Estimates, from a fitted model

Table. ML-estimated characteristic Debye temperature [kelvin].
Sb2Zn3B: 241
PbSn5Sr5 (space group P-6m2, no. 187): 195
Rh2BaSb2: 209
SnCdSe2: 190
Ba2Se: 158
Ga1.01Co0.495Ni0.4802Pd0.0148 (space group Pm-3m): 367
Sr2CuTe0.92W0.08O6: 391
Te2Se2O7: 237
CeAs2Ru3: 328
Pt1.3Al0.7HfGa: 277
InCuSr: 223
Fe2.92Sn0.6Ge0.42Te2: 204
SbAu: 151
Mo0.768Ti0.032B1.78C0.22: 797
GaEuB: 299
Fe0.9Ga0.1: 404
MoGaMnTiZr: 364
FeHo2Si2Se: 333
ZnLaO3: 400
Mn2LuC: 374
Cu0.927Te: 179
BaAg2Br4: 130
P2Se: 209
ZrHf3Si5: 440
YFe2B2C (space group I4/mmm): 553
Mn0.9Cr0.1P (space group Pnma, no. 62): 567
InTi3MgN: 420
Ga2MgCa2: 306
TaLiSe2: 293
Te4Au0.09Ni2.91: 232
Mg2Li: 401
YMgGe: 362